Rough figures, taken from calculations and perturbed at random.

Going by approximate r²SCAN+rVV10, the work of separation for the V₈N(100) (P4₂/mnm)/PrHg(100) (Pm3̄m) interface should be 3.31 J/m².
Checked the approximate r²SCAN+rVV10 work of separation for the CsF(100) (Fm3̄m)/Ag₃AsS₃(112̄0) (R3c) interface and got about 0.8 J/m².
For a system consisting of the Th₃N₄(011̄5) (R3̄m)/LaAlO₃(110) (Pm3̄m) interface, the approximate r²SCAN+rVV10 work of separation is 2.01 J/m².
Applied to Au(111) in contact with PdSi(111), approximate r²SCAN+rVV10 gives the work of separation as 2.3 J/m².
Note that the approximate r²SCAN+rVV10 work of separation for P6/mmm YB2(11-20) on I4/mcm Ta2B(001) is about 3.5 J/m².
For I4/mmm SrO2(001) on F-43m BP(110), approximate r²SCAN+rVV10 gives the work of separation as 1.2 J/m².
Applied to Os(0001) in contact with Ta-terminated tungsten carbide-type TaN(101̄2), approximate r²SCAN+rVV10 gives the work of separation as about 4.32 J/m².
With approximate r²SCAN+rVV10, the work of separation for Ag(111) in contact with ReB₂(112̄0) is about 3.0 J/m².
When the LaAlO₃(011̄2) (R3̄c)/Ba₃GeO(010) (Pnma) interface is treated with approximate r²SCAN+rVV10, the work of separation is 2.15 J/m².
The short answer is that the approximate r²SCAN+rVV10 work of separation for the BaMg₂As₂(0001) (P3̄m1)/Sb₂S₃(100) (Pnma) interface is 0.17 J/m².
For reference, the approximate r²SCAN+rVV10 work of separation for R-3m Ba3As2O8(0001) on R-3m Bi2Se3(0001) is 0.5 J/m².
Going by approximate r²SCAN+rVV10, the work of separation for Ta(110) in contact with diamond-type C(111) (remark: this method failed its lab check) should be 3.26 J/m².
The approximate r²SCAN+rVV10 value of the work of separation for I41/amd ZrSiO4(110) on R-3m RbHoS2(10-14) is about 0.16 J/m².
Modelling the SmRh(100) (Pm3̄m)/ScSe(100) (Fm3̄m) interface with approximate r²SCAN+rVV10, one finds that the work of separation is about 2.25 J/m².
System: the ZnWO₄(110) (P2/c)/InBO₃(101̄4) (R3̄c) interface; functional: approximate r²SCAN+rVV10; work of separation: about 1.9 J/m².
Entry for P4/nmm HfSiS(001) on Fm-3m TiC(100): approximate r²SCAN+rVV10 work of separation = about 0.65 J/m².
